Estimates, from a fitted model

Columns: ML-estimated volume per atom V₀ [Å³]; ML-estimated indentation hardness [GPa]; ML-estimated bulk modulus [GPa]; ML-estimated melting point [K]; ML-estimated Debye characteristic temperature [K]
bismuth monoxide (BiO) = 17.99 2.12 72 1100 191
HgCu3BrO6F = 14.77 3.02 51 870 245
Na3YSn2O7 = 13.21 5.1 93 1700 436
monoclinic Ba4LaAl3O10 (Cm, No. 8) = 16.16 6.2 96 1900 373
Ba6Gd2Si4O17 (P63/mmc) = 15.37 5.8 100 2100 380
GdCu3Ge = 15.85 3.83 101 1300 294
Al3Fe20B6 = 10.43 9.7 184 1600 521
hexagonal Ba1.92Pb0.08Ni2Sb2O (P63/mmc, No. 194) = 24.0 3.57 63 1400 224
MgCdGe2P4 = 22.0 8.0 75 1200 369
SrCoSe2O6 = 14.75 3.24 47.7 1100 314
NaGe2PO6 = 12.57 6.7 61 1100 421
monoclinic EuAgV4O12 (P21/c, No. 14) = 13.75 5.9 81 1300 351
orthorhombic Yb2Cd2O5 (Pna21, No. 33) = 13.56 7.0 133 2000 342
Cs2CoC4N4 = 21.3 2.49 25.9 740 206
AlTlTe2 (R-3m) = 30.9 1.08 23.2 1100 150
NiCl2O10 = 14.93 1.76 14.4 320 248
Ba2Mn2TeO4 = 18.25 3.95 72 1700 278
CuH5C2.9Si0.1SBrN3 = 12.70 1.78 14.7 520 241
H4O6F = 9.89 0.92 12.5 250 294
SrPdI2O7 = 16.18 2.97 41.4 960 236
Ba3Co4Ge13 = 19.65 5.3 75 1100 296
SrH6S4C6 = 14.72 1.51 12.9 550 233
Ni2FeAu = 12.74 2.22 172 1400 290
CaIr2O4 = 11.25 10.3 198 1900 367